Values estimated by a neural network for materials that may not exist (not simulated directly)

compound  functional  shortest distance across the interface [Å]
Au (111)/InGaN2 (110) [wurtzite (10-10)] stack  ML-r2SCAN+rVV10  2.20
FeCo (110)/Mg2Sn (110) stack  ML-r2SCAN+rVV10  2.58
ZnSiAs2 (100)/GaP (100) stack  ML-r2SCAN+rVV10  2.27
RbBr (100)/YCrO3 (100) stack  ML-r2SCAN+rVV10  2.74
V2O5 (001)/CaO (100) stack  ML-r2SCAN+rVV10  2.52
MgO (100)/La2O2Se (0001) stack  ML-r2SCAN+rVV10  2.13
NaCl (110)/IrO2 (110) stack, fit 3  ML-r2SCAN+rVV10  2.20
FeRh (110)/BeO (11-20) stack  ML-r2SCAN+rVV10  2.13
BaMg2Sb2 (0001)/PdP2O6 (010) stack  ML-r2SCAN+rVV10  1.95
P-6m2 MoC(11-20) on C2/c LiTa3O8(010)  ML-r2SCAN+rVV10  2.02
Li2CN2 (101)/MgWO4 (110) stack  ML-r2SCAN+rVV10  1.89
Pm-3m SrTiO3(110) on Pnma YScO3(100), fit 2  ML-r2SCAN+rVV10  1.98